Machine-learning estimates, not calculations

| Crystal | Functional | Remark | Interfacial work of separation [J m-2] |
|---|---|---|---|
| Pnma SrRuO3(010) grown on Pm-3m ThTe(110) | ML-r2SCAN+rVV10 | - | 4.52 |
| P-3m1 Sb2Te(0001) grown on R-3m Ca2Pt3O8(0001) | ML-r2SCAN+rVV10 | this method failed a lab check: work of separation | 0.43 |
| P2_1/m Nb2Se3(10-1) grown on P6_3/mmc Lu(10-11) | ML-r2SCAN+rVV10 | - | 2.23 |
| R-3m Y2C(0001) grown on Pnma Sr2Ge(010) | ML-r2SCAN+rVV10 | this method failed a lab check: work of separation | 1.37 |
| P-6m2 WN(10-10) on Fm-3m Al(110) | ML-r2SCAN+rVV10 | - | 2.05 |
| P6_3/mmc Hf3Al3C5(0001) grown on Im-3m Na(111) | ML-r2SCAN+rVV10 | - | 1.21 |
| Pm-3m LaZn(110) grown on Pcca BiGaO3(001) | ML-r2SCAN+rVV10 | this method failed a lab check: work of separation | 2.35 |
| Pm-3m Ni3Si(111) grown on Fm-3m CoSi2(111) | ML-r2SCAN+rVV10 | - | 3.57 |
| Pnma Ni2Si(001) grown on P6_3/mmc Hf(0001) | ML-r2SCAN+rVV10 | - | 4.86 |
| I4_1md NbP(103) grown on Pnma Ni2Si(100) | ML-r2SCAN+rVV10 | - | 3.46 |
| I4/mcm W5Si3(100) grown on I4/mmm In(001) | ML-r2SCAN+rVV10 | - | 2.01 |
| Fm-3m ErSb(100) grown on I4/mcm Nb5Si3(100) | ML-r2SCAN+rVV10 | - | 2.2 |
| Fd-3m YRh2(111) grown on Fd-3m YIr2(111) | ML-r2SCAN+rVV10 | - | 4.95 |
| C2/c Cu6Sn5(100) grown on P4mm BaTiO3(110) | ML-r2SCAN+rVV10 | this method failed a lab check: work of separation | 0.73 |
| Fd-3m PrPt2(100) grown on Fd-3m MgIn2S4(100) | ML-r2SCAN+rVV10 | this method failed a lab check: work of separation | 2.62 |
| Fm-3m La(111) grown on P2_13 RhSi(100) | ML-r2SCAN+rVV10 | - | 3.02 |
| C2/m Pt3Si(11-1) grown on P6_3/mmc InGaO3(0001) | ML-r2SCAN+rVV10 | this method failed a lab check: work of separation | 1.5 |
| P-4m2 AlInAs2(112) [zincblende (110)] grown on Ibam SiS2(010) | ML-r2SCAN+rVV10 | - | 0.2 |
| Pm-3n Mo3Ge(100) grown on Im-3m Na(110) | ML-r2SCAN+rVV10 | - | 1.54 |
| I4/mmm MoSi2(001) on Pm-3m CsHgF3(100) | ML-r2SCAN+rVV10 | this method failed a lab check: work of separation | 2.7 |
| Pm-3n V3Si(110) grown on Fd-3m MgAl2O4(110) | ML-r2SCAN+rVV10 | this method failed a lab check: work of separation | 2.08 |
| Fm-3m TaC(100) grown on Immm Na2PtO2(001) | ML-r2SCAN+rVV10 | this method failed a lab check: work of separation | 0.86 |
| R3m MoS2(0001) grown on R-3m NaScO2(0001) | ML-r2SCAN+rVV10 | - | 0.42 |
| Pna2_1 ZnSiN2(120) grown on C2/m In2Si2O7(010) | ML-r2SCAN+rVV10 | - | 1.68 |